Estimated by a model fitted to DFT

MoN (11$\bar{2}$0) with a ZrIr$_3$ (110) overlayer by estimated r2SCAN+rVV10 -> work of separation 4.57 J/m²
P63/mmc BN(0001) on F-43m YNiSb(110) by estimated r2SCAN+rVV10 -> work of separation 0.42 J/m²
BaSe (100) with an IrO$_2$ (110) overlayer by estimated r2SCAN+rVV10 (remark: this method failed a lab check: work of separation) -> work of separation 1.13 J/m²
SrMg (100) with a Cr$_2$AlC (10$\bar{1}$0) overlayer by estimated r2SCAN+rVV10 -> work of separation 1.89 J/m²
Pm-3m TmAu(111) on Cmc21 Si2N2O(010) by estimated r2SCAN+rVV10 (remark: this method failed a lab check: work of separation) -> work of separation 3.11 J/m²
I4/mcm Zr2Si(101) on Pm-3m RuAl(100) by estimated r2SCAN+rVV10 -> work of separation 5.1 J/m²
Zr-terminated Zr$_2$SnC (0001)/Sb (0001) interface by estimated r2SCAN+rVV10 (remark: this method has passed no lab check, and failed one on pairs that react) -> work of separation 2.79 J/m²
NdCd (100) with a NbO (100) overlayer by estimated r2SCAN+rVV10 -> work of separation 2.72 J/m²
HgF$_2$ (111) with a PbTe (100) overlayer by estimated r2SCAN+rVV10 -> work of separation 0.97 J/m²
TiGe$_2$ (111) with a TaB$_2$ (0001) overlayer by estimated r2SCAN+rVV10 -> work of separation 3.81 J/m²
NaHoS$_2$ (10$\bar{1}$4) with a ScPt (111) overlayer by estimated r2SCAN+rVV10 (remark: this method failed a lab check: work of separation) -> work of separation 1.32 J/m²
Fm-3m NaBr(110) on Ima2 Sr2In2O5(100) by estimated r2SCAN+rVV10 -> work of separation 0.67 J/m²
CuGaSe$_2$ (103) with a Mo (110) overlayer by estimated r2SCAN+rVV10 (remark: this method failed a lab check: work of separation) -> work of separation 2.64 J/m²
Sb$_2$Te$_3$ (0001) with a BaAgP (11$\bar{2}$0) overlayer by estimated r2SCAN+rVV10 -> work of separation 0.67 J/m²
ZnSnAs$_2$ (110) with a CuBr (110) overlayer by estimated r2SCAN+rVV10 -> work of separation 0.84 J/m²
MoB$_2$ (10$\bar{1}$4) with a Tb (0001) overlayer by estimated r2SCAN+rVV10 -> work of separation 3.86 J/m²